Estimated by a model fitted to DFT

β-W (100) on top of NbTe2 (10-1) was studied in ML-predicted r2SCAN+rVV10, where its work of separation equals 2.11 J/m2.
Within ML-predicted r2SCAN+rVV10, V2GaC (0001) on top of NaLuS2 (0001) (remark: this method failed a lab check: work of separation) is found to have a work of separation of 0.61 J/m2.
Ni3Sn4 (001) on top of Ir (100) was studied in ML-predicted r2SCAN+rVV10, where its work of separation equals 3.99 J/m2.
Within ML-predicted r2SCAN+rVV10, Ti3InN (100) on top of GaAs (100) (remark: this method failed a lab check: work of separation) is found to have a work of separation of 3 J/m2.
Cr2AlC (0001) on top of Pd4Se (100) was studied in ML-predicted r2SCAN+rVV10, where its work of separation equals 4.97 J/m2.
P4/mmm NbIr(110) on Fm-3m GeTe(110) was studied in ML-predicted r2SCAN+rVV10 (remark: this method failed a lab check: work of separation), where its work of separation equals 2.76 J/m2.
a Mo (110) coating on TiAl-terminated Ti3AlC (001) was studied in ML-predicted r2SCAN+rVV10 (remark: this method has passed no lab check, and failed one on pairs that react), where its work of separation equals 3.86 J/m2.
Within ML-predicted r2SCAN+rVV10, BaGeF6 (11-20) on top of BP (110) is found to have a work of separation of 0.24 J/m2.